La<sub>2</sub>PuThO<sub>8</sub> (Immm) / ML-r2SCAN+U / mean electron effective mass 5.4 electron masses
Gd2O2Se (Pmn21) / ML-r²SCAN / mean electron effective mass 2.07 electron masses
Pu(NS<sub>2</sub>)<sub>3</sub> (R3m) / ML-r²SCAN / mean electron effective mass 14.8 electron masses
LaMn2O4 (Pmmn) / ML-r2SCAN+U / mean electron effective mass 1.92 electron masses
Ca(SCP)<sub>2</sub>·2H<sub>2</sub>O (Pnma) / ML-r2SCAN+rVV10 / mean electron effective mass 1.72 electron masses
RbNa3Sc4F12 (P1) / ML-r2SCAN+U / mean electron effective mass 2.05 electron masses
Cs<sub>2</sub>PbCeSe<sub>4</sub> (P2/m) / ML-r2SCAN+rVV10 / mean electron effective mass 24.0 electron masses
La<sub>3</sub>GaO<sub>6</sub> (R-3) / ML-r2SCAN+rVV10 / mean electron effective mass 1.00 electron masses
C<sub>13</sub>H<sub>15</sub>Cl<sub>2</sub>NO<sub>3</sub>Sc (P-1) / ML-r2SCAN+rVV10 / mean electron effective mass 11.3 electron masses
Sr<sub>2</sub>MgO<sub>2</sub>Cl<sub>4</sub> (C2/m) / ML-r²SCAN / mean electron effective mass 1.87 electron masses
TlNiInI6 (P-1) / ML-r2SCAN+U+rVV10 / mean electron effective mass 4.9 electron masses
Na2CaCdAs2 (Pmc21) / ML-r2SCAN+rVV10 / mean electron effective mass 0.108 electron masses
Na4Ti2Zn2Te6MoO29 (P-4) / ML-r²SCAN / mean electron effective mass 0.83 electron masses
Ba<sub>2</sub>MgH<sub>6</sub> (P-3m1) / ML-r²SCAN / mean electron effective mass 0.51 electron masses
La<sub>3</sub>Bi<sub>5</sub>O<sub>8</sub>I<sub>4</sub>Cl<sub>4</sub> (Aem2) / ML-r2SCAN+rVV10 / mean electron effective mass 0.42 electron masses
Ba<sub>8</sub>Zr<sub>3</sub>Sb<sub>4</sub>O<sub>24</sub> (Cmmm) / ML-r²SCAN / mean electron effective mass 0.57 electron masses
Cu18Sc17RhO36 (P-3m1) / ML-r²SCAN / mean electron effective mass 2.47 electron masses
Ba2H3I (P-3m1) / ML-r²SCAN / mean electron effective mass 0.58 electron masses
Fr<sub>14</sub>Te<sub>7</sub>S (P-1) / ML-r2SCAN+rVV10 / mean electron effective mass 0.31 electron masses
Cs<sub>11</sub>La<sub>3</sub>Cd<sub>2</sub>Sb<sub>8</sub> (Ibam) / ML-r2SCAN+rVV10 / mean electron effective mass 1.12 electron masses
Rb<sub>5</sub>Li<sub>3</sub>FeNi<sub>2</sub>Cl<sub>14</sub> (P-1) / ML-r2SCAN+U+rVV10 / mean electron effective mass 20.6 electron masses
CdInSnMoO6 (R3) / ML-r2SCAN+U / mean electron effective mass 0.252 electron masses
Rb<sub>3</sub>AcSb<sub>2</sub>O<sub>6</sub> (P-3m1) / ML-r2SCAN+rVV10 / mean electron effective mass 1.07 electron masses
Ba<sub>6</sub>(LaP<sub>4</sub>O<sub>16</sub>)(PO<sub>4</sub>) (Fdd2) / ML-r²SCAN / mean electron effective mass 10.1 electron masses